# A fitted model's guesses for materials that may not exist

compound  symmetry  system  theory  remark  result
a-Si0.69Ba0.14B0.11Y0.06O1.78  -  -  ML-r2SCAN+rVV10  a learned potential made the glass  dens. 2.97 g/cm³
ordered BaNaSb0.75P0.25  P21  -  ML-r2SCAN and r2SCAN+rVV10  -  static dielectric constant 16.9
BeAlSiO3N  Pm  -  ML-r2SCAN+rVV10  -  compression modulus 172 GPa
strontium yttrium tantalate (Sr2YTaO6)  P21/c  Pr_Sr center  ML-r2SCAN with HSE06 band edges  further charges may be stable; 4f levels left out  E(+1/0) - E_VBM 5.02 eV
a-Ta0.47Si0.34Y0.19O2.14  -  -  ML-r2SCAN  a learned potential made the glass  formation energy per atom -3.09 eV/atom
Cmcm SrSn(010) on P63/mmc Zr2N2S(0001)  -  -  ML-r2SCAN+rVV10 with HSE06 band edges  this method failed a lab check  Schottky barrier height for electrons -0.27 eV
LaNi4Bi12  Im-3  (110) surface  ML-r2SCAN  -  vacuum work function 4.06 eV
a-Te0.41Ag0.36Zn0.23  -  -  ML-r2SCAN  a learned potential made the glass  static relative permittivity ε_r 19.6
La3AuN  P2/m  -  ML-r2SCAN+rVV10  -  estimated electronic band gap 0.00 eV
MgTiVB2N2  R3m  -  ML-r2SCAN  -  enthalpy of formation -1.20 eV/atom
Pt5CsSi  P4/mmm  -  ML-r2SCAN  -  bulk resistivity at room temperature 27.4 μΩ·cm
a-In0.63Al0.19La0.18O1.5  -  -  ML-r2SCAN  a learned potential made the glass  static relative permittivity ε_r 16.5